Estimates for ideal, clean interfaces

With estimated r²SCAN+rVV10, we obtain for sodium iodide (110) on tetragonal zirconia(100) an interface separation energy of 0.64 J/m².
Calculations on barium carbonate (100) on beryllium oxide (10-10) with estimated r²SCAN+rVV10 yield an interface separation energy of 1.08 J/m².